{"formula": "Mg(0001) contact to monolayer MoSSe (Se side down)", "xc": "ML-r2SCAN+rVV10 with HSE06 band edges", "remark": "this method failed a lab check", "electron injection barrier [eV]": 0.59}
{"formula": "monolayer PtSe2 on Ga(010)", "xc": "ML-r2SCAN+rVV10 with HSE06 band edges", "remark": "this method failed a lab check", "electron injection barrier [eV]": 0.89}